These calculated values have been blurred a little, so none is exact

When the La_Zr-N_O complex in Hf0.5Zr0.5O2 in hafnia's polar orthorhombic form, with Hf and Zr in alternate (001) planes is calculated with approximate HSE06, the neutral complex dissociation energy is 1.25 eV.
When the C_O-W_Hf complex in monoclinic HfO2 is calculated with approximate HSE06 (remark: C_O–W_Hf(+5) has rearranged away from the named sites; C_O–W_Hf can rearrange into a lower defect), the binding energy (positive if they attract) (C_O(+3) + W_Hf(+2) → C_O–W_Hf(+5)) is -0.28 eV.
When P at a site normally held by Ge paired with Sb occupying one Si site at nearest-neighbour distance in zinc-blende SiGe in F-43m (an ordered alloy) is calculated with approximate HSE06, the binding energy when E_F lies at the conduction band's bottom is 0.22 eV.
We ran approximate HSE06 on a nearest-neighbor pair of a C_N substitution and B at a Ga site in wurtzite GaN and found that its pair binding energy at total charge -1 is 0.35 eV.